β-(Al0.375Ga0.625)2O3–β-AlIn0.5Ga0.5O3 heterointerface, pseudomorphic on β-Ga2O3(010); an ML model of a dielectric-dependent hybrid + SOC (remark: this method failed a lab check); valence band offset ΔEv (positive if lower in the second layer) 0.07 eV
LaAl0.25Sc0.75O3/K0.5Ag0.5SbO3 on Ba0.5Pb0.5SnO3(001); an ML model of a dielectric-dependent hybrid + SOC (remark: this method failed a lab check); valence band offset ΔEv (positive if lower in the second layer) -0.47 eV
orthorhombic Pd6CoIn (space group Pmma, No. 51); ML-DFT (r2SCAN); bulk elastic modulus 171 GPa
hexagonal Zr (space group P63/mmc, No. 194), isolated Al solute atom; ML-DFT (r2SCAN); ΔH_sol (elemental solute reference) -0.83 eV
monoclinic Sc2Si4O11 (space group C2/c, No. 15); ML-DFT (PBEsol); formation energy per atom -3.07 eV per atom
W (space group Pm-3n), dilute Si solute; ML-DFT (r2SCAN); ΔH_sol (elemental solute reference) 0.19 eV
(0001) trigonal LaCuSbF6 surface (space group P312, No. 149), from the bulk band edges; ML-r2SCAN+U; ionization energy 4.44 eV
amorphous gallium-antimony-tellurium (13 at.% Ga, 17 at.% Sb and 70 at.% Te); ML-hybrid DFT (HSE06) (remark: a learned potential made the glass); predicted electronic gap not counting tail states 1.25 eV
tetragonal Cu2InITe4 (space group I-4, No. 82), La_In; ML-hybrid DFT (HSE06) (remark: further charges may be stable); acceptor ionization energy (0/-1) 1.11 eV
orthorhombic Dy3FeInS7 (space group Cmmm, No. 65); ML-r2SCAN and HSE06; ε(0) 19.7
Ta6MoPd (space group I4/mmm); ML-DFT (r2SCAN); elastic shear modulus 83 GPa
RhPb/Ge(110) Schottky junction; ML-r2SCAN with HSE06 band edges (remark: this method failed a lab check); electron Schottky barrier 0.64 eV
(101) tetragonal SeCo2P4 surface (space group I4/mmm, No. 139); ML-DFT (r2SCAN); work function 5.13 eV
triclinic Cu2CdGeSeS3 (space group P-1, No. 2); ML-DFT (r2SCAN); bulk elastic modulus 70 GPa
monoclinic Sr10Pr15U3N24 (space group Cm, No. 8); ML-r2SCAN+rVV10; formation energy per atom -1.39 eV per atom
Pnma CaZrO3(010) on top of Pnma CaTiO3(010); ML-r2SCAN+rVV10 with HSE06 band edges; valence band offset ΔEv (positive if lower in the substrate) -0.24 eV